These calculated values have been blurred a little, so none is exact.

In the approximate r2SCAN (VASP, relaxed, k points: 4) description of the Al-on-Ge defect in atomic layer 5 (site 3, next to 1 Ge and 3 Si atoms) of the Si0.5Ge0.5/amorphous Ti0.50(Si,Ge)0.50 junction, sample 4, the E_seg (bulk → site) is -0.25 eV.
Result for F substituting for O neighboring F substituting for O (F_{O}–F_{O}) in zircon (ZrSiO4), approximate DFT-r2SCAN level, ΔE relative to the closest pair (lowest found, q = +2, d = 4.55 Å): -0.05 eV.
This section concerns N on O's site next to Sn on Hf's site in monoclinic HfO2 (P21/c), whose binding energy for (N_{O}-Sn_{Hf})•••• formed from N_{O}•••• + Sn_{Hf}× (isolated defects minus complex) in approximate PBE0 is 0.19 eV.
For reference, the approximate DFT-HSE06 binding energy for neutral pair from neutral constituents (isolated defects minus complex) for a Li interstitial defect neighboring Mg substituting for Hf (Li_{i}–Mg_{Hf}) in monoclinic hafnium oxide (P21/c) is 4.58 eV.
The approximate DFT-r2SCAN value of the unrelaxed work of separation for crystalline Tc on amorphous ZrO2 with 2 O/nm² between them (remark: a learned potential made the glass) is 2.47 J/m2.
The predicted E_m in the (0 0 1) plane for Mn diffusing interstitially in ordered In0.5Ga0.5As (P-4m2, ordered zinc-blende, 2+ charge state, unpaired electrons: 5), using approximate DFT-r2SCAN, is 0.62 eV.
Entry for Mo dissolved in Co (hcp) at 450 K: approximate DFT-r2SCAN most negative segregation energy = 0.17 eV.
Going by approximate DFT-r2SCAN, the acceptor level (0/1-) above E_v for a Li interstitial defect neighboring Ga on the As site (Li_{i}–Ga_{As}) in zinc-blende gallium arsenide (F-43m) should be about 0.3 eV.
Entry for F dissolved in Co (hcp) at 550 K: approximate DFT-r2SCAN most negative segregation energy = -0.48 eV.
We consider In diffusing interstitially in silicon carbide (F-43m, 3C, 3+ charge state), for which the approximate DFT-HSE06 3D migration energy barrier E_m is about 3.58 eV.
With the approximate DFT-r2SCAN functional, the solute-vacancy binding energy (positive when binding is favorable) for the Cu–vacancy pair moving on the Ta sublattice in tantalum (Im-3m, bcc) works out to 0.36 eV.
Based on approximate r2SCAN with HSE06 band edges, the E_c − E_F at the interface for Sc3CoC4 on ZnO(0001) (remark: this method failed its lab check) is estimated at -0.61 eV.
For S on Si's site next to Sn on Si's site in diamond cubic Si (Fd-3m), the ΔE relative to the closest pair (lowest found, q = +2, d = 4.52 Å) at the approximate DFT-r2SCAN level of theory is about 0.7 eV.
For Si substituting for Al neighboring N substituting for O (Si_{Al}–N_{O}) in rhombohedral lanthanum aluminate, the approximate DFT-HSE06 binding energy for neutral pair from neutral constituents (isolated defects minus complex) is about 4.01 eV.
